Predictions of a model fitted to DFT for real and hypothetical materials (not simulated directly):

compound; theory; remark; predicted E_g including tail states [eV]
a-Si0.6Ta0.4O2.008N0.128; ML-r²SCAN; a learned potential made the glass; 3.30
amorphous 57.1MgO–14.3Ta2O5–16SiO2–12.6TiO2 (mol%); ML-HSE; a learned potential made the glass; 4.69
a-Si0.6La0.29Y0.11O1.643N0.105; ML-HSE; a learned potential made the glass; 5.16
amorphous C93Sc7 oxynitride with 27% N; ML-HSE; a learned potential made the glass; 3.73